Neural-network predictions for possibly hypothetical materials (not calculations)

At the ML-r2SCAN level, trigonal ordered Cs1.5Rb0.5OsO4 in P-3m1 shows a volumetric mass density of 5.21 g cm⁻³.
At the ML-r2SCAN+rVV10 with HSE06 band edges level, substitutional Fe on the Ga site (Fe_Ga) in tetragonal BaGaAlTe4 in P4/nbm (at the chemical potential limit most favorable to the defect) (remark: further charges may be stable) shows a defect formation energy ΔH_D,q (q = -1, E_F = E_V) of 1.67 eV.
According to ML-r2SCAN, monoclinic Na2SnIr2S6 in C2/m has a Fröhlich α (electrons) of 1.22.
At the ML-HSE06+SOC level, MgS0.4375Se0.5625/Cd0.25Mg0.75S on GaAs(001) shows a predicted bandgap of Cd0.25Mg0.75S of 3.75 eV.
According to ML-r2SCAN, rhombohedral Mg3InAlO6 in R3m has a max. shear d coefficient of 4.6 pC/N.
According to ML-r2SCAN+rVV10, rhombohedral KAmS2 in R-3m has a mean imaginary part of the interband dielectric function from 800 to 2500 nm of 1.7.
At the ML-r2SCAN and HSE06 level, Sr3Cu2O4F2 in I4/mmm shows an ionic dielectric constant ε_ion of 8.1.
According to ML-r2SCAN, V4WS8 in P63/mmc has a lattice vibrational free energy at 1000 K of -253 meV/atom.